Surrogate-model predictions

| compound | space group | system | functional | result |
|---|---|---|---|---|
| 4H-SiC | P6₃mc, no. 186 | interstitial copper atom paired with a vacancy on the carbon sublattice | estimated hybrid DFT (HSE06) | binding energy (positive if they attract) (v_C(+1) + Cu_i(+1) → v_C–Cu_i(+2)) 1.25 eV |
| rutile (TiO₂) | - | substitutional silicon on the titanium site paired with substitutional beryllium on the titanium site | ML-hybrid DFT (HSE06) | binding energy (positive if they attract) (Fermi level at mid-gap) 0.15 eV |
| β-Ga₂O₃ | - | substitutional lithium on the gallium site paired with substitutional indium on the gallium site | ML-estimated hybrid DFT (HSE06) | binding energy (positive if they attract) (In_Ga(0) + Li_Ga(-2) → In_Ga–Li_Ga(-2)) 0.04 eV |
| Si | - | tin at a substitutional site paired with gold at a substitutional site | ML-estimated hybrid DFT (HSE06) | binding energy (positive if they attract) (Fermi level at mid-gap) 0.22 eV |